Calculated results with some random noise added

When N(O)-Mg(Hf) in polar orthorhombic hafnium oxide (Pca2₁) is calculated with approximate DFT-HSE06, the pair binding energy (Mg(Hf)′ + N(O)••• ⇌ (Mg(Hf)-N(O))••, positive = bound) is 3.31 eV.